Estimates for ideal, clean interfaces

Task: estimate the ML-predicted r2SCAN+rVV10 result for Pnma ZrPtGe(100) on Im-3m W(110).
Answer: ideal work of separation (W_sep) 3.93 J/m^2

Task: estimate the ML-predicted r2SCAN+rVV10 result for SrAg5 (0001) on top of AcH2 (111).
Answer: ideal work of separation (W_sep) 1.49 J/m^2

Task: estimate the ML-predicted r2SCAN+rVV10 result for the CuPd (110)–SrO-terminated cubic perovskite-type SrTiO3 (001) interface (remark: this method failed a lab check: a work of adhesion's change between two substrates).
Answer: separation work 1.04 J/m^2

Q: What does ML-predicted r2SCAN+rVV10 give for MgPdF6 (01-12) on top of Ba2PbO4 (110)?
A: The ideal work of separation (W_sep) is 1 J/m^2.

Task: estimate the ML-predicted r2SCAN+rVV10 result for Pd7Se4 (110) on top of Nb (110).
Answer: ideal work of separation (W_sep) 3.94 J/m^2

Q: What does ML-predicted r2SCAN+rVV10 give for Nb5Si3 (110) on top of AgCoO2 (0001) (remark: this method failed a lab check: work of separation)?
A: The ideal work of separation (W_sep) is 2.97 J/m^2.

Task: estimate the ML-predicted r2SCAN+rVV10 result for AlPO4 (10-10) on top of Ag4SiO4 (110).
Answer: ideal work of separation (W_sep) 1.28 J/m^2

Task: estimate the ML-predicted r2SCAN+rVV10 result for Ta (100) on top of Na (110).
Answer: ideal work of separation (W_sep) 1.15 J/m^2

Q: What does ML-predicted r2SCAN+rVV10 give for PtTe (0001) on top of BeP2 (110) (remark: this method failed a lab check: work of separation)?
A: The ideal work of separation (W_sep) is 0.33 J/m^2.

Task: estimate the ML-predicted r2SCAN+rVV10 result for P63/mmc Er(0001) on Cmcm Hf3AlN(001).
Answer: ideal work of separation (W_sep) 2.84 J/m^2

Task: estimate the ML-predicted r2SCAN+rVV10 result for MoP (10-10) on top of MgF2 (110) (remark: this method failed a lab check: work of separation).
Answer: ideal work of separation (W_sep) 0.45 J/m^2

Q: What does ML-predicted r2SCAN+rVV10 give for ZrN (100) on top of PtSi (101)?
A: The ideal work of separation (W_sep) is 2.42 J/m^2.